Neural-network predictions for materials that may not exist:

ML-r2SCAN gives Br₅O₂Sc₃ in Pnma (at 300 K) a phonon thermal conductivity of the isotopically pure crystal of 1.8 W/(m K).

ML-r2SCAN gives BeZn4Si8P4 in C2 (temperature: 300) a mean κ_lat at 300 K with no phonon–isotope scattering (r2SCAN phonon BTE) of 25 W/(m K).

ML-r2SCAN predicts that Ba₃Bi₃In₉S₁₃Sn in R3 (temperature: 300) has a mean κ_lat at 300 K with no phonon–isotope scattering (r2SCAN phonon BTE) of 0.5 W/(m K).

ML-r2SCAN gives Al₇O₁₂Y in I2₁2₁2₁ (at 300 K) a phonon thermal conductivity of the isotopically pure crystal of 10 W/(m K).

ML-r2SCAN predicts that Al₄O₁₆PV₃ in I4/mmm has a mean κ_lat at 300 K with no phonon–isotope scattering (r2SCAN phonon BTE) of 13 W/(m K).

ML-r2SCAN predicts that BeGa₂O₄ in Fd-3m (temperature: 300) has a mean κ_lat at 300 K with no phonon–isotope scattering (r2SCAN phonon BTE) of 21 W/(m K).

ML-r2SCAN+rVV10 predicts that In₅P₆Tl in P31m (at 300 K) has a phonon thermal conductivity of the isotopically pure crystal of 20 W/(m K).

ML-r2SCAN predicts that As₆O₂₄SbTa₃ in R3 (at 300 K) has a phonon thermal conductivity of the isotopically pure crystal of 0.9 W/(m K).

ML-r2SCAN predicts that InTa(P2O7)2 in Pna21 has a mean κ_lat at 300 K with no phonon–isotope scattering (r2SCAN phonon BTE) of 1.1 W/(m K).

ML-r2SCAN gives Be₂CdS₅Zn₂ in P1 a mean κ_lat at 300 K with no phonon–isotope scattering (r2SCAN phonon BTE) of 10 W/(m K).

ML-r2SCAN+rVV10 predicts that BaSr5O6 in C2/m (at 300 K) has a phonon thermal conductivity of the isotopically pure crystal of 5 W/(m K).

ML-r2SCAN gives Cd₂O₅Te in Cmcm (at 300 K) a phonon thermal conductivity of the isotopically pure crystal of 2.6 W/(m K).

ML-r2SCAN predicts that FeTa2S6 in P-1 has a mean κ_lat at 300 K with no phonon–isotope scattering (r2SCAN phonon BTE) of 11 W/(m K).

ML-r2SCAN predicts that Ba₃Ga₂Se₆ in C2/c has a mean κ_lat at 300 K with no phonon–isotope scattering (r2SCAN phonon BTE) of 0.7 W/(m K).

ML-r2SCAN gives CCu₂FeS₄ in P2₁2₁2₁ (at 300 K) a phonon thermal conductivity of the isotopically pure crystal of 2.1 W/(m K).

ML-r2SCAN+rVV10 gives P₄Si₂Sr₃ in C2/c (temperature: 300) a mean κ_lat at 300 K with no phonon–isotope scattering (r2SCAN phonon BTE) of 4 W/(m K).